Surrogate-model predictions

Task: estimate the ML-estimated HSE06 result for a B_Hf substitution paired with tin at a hafnium site in monoclinic HfO2 (remark: shallow levels aren't counted).
Answer: +1/0 thermodynamic level (from VBM) 0.72 eV

Task: estimate the ML-estimated r2SCAN result for the interstitial Mn atom, q = -1 in 4H-SiC.
Answer: migration barrier 2.44 eV

Q: What does ML-HSE06 give for Si replacing a Zr atom beside Ge at a Zr site in monoclinic ZrO2 (P21/c)?
A: The charge-neutral pair binding energy is 0.61 eV.